Estimated by a model fitted to DFT

crystal & system & functional & result \\
\hline
monoclinic HfO₂ & defect pair of the hafnium vacancy and an yttrium dopant on a hafnium site & surrogate hybrid DFT (HSE06) & association energy (energy released on pairing) for Y_Hf (q = -1) + V_Hf (q = -2) -> (Y_Hf–V_Hf) (q = -3) 0.09 eV \\
theta-Al₂O₃ & defect pair of a gallium dopant on an aluminum site and a calcium dopant on an aluminum site & ML-hybrid DFT (HSE06) & association energy (energy released on pairing) for Ca_Al (q = -1) + Ga_Al (q = 0) -> (Ca_Al–Ga_Al) (q = -1) -0.01 eV \\